formula  space group  functional  electron band mass [m₀]
La₂ScF₉  P-1, no. 2  ML-r²SCAN  38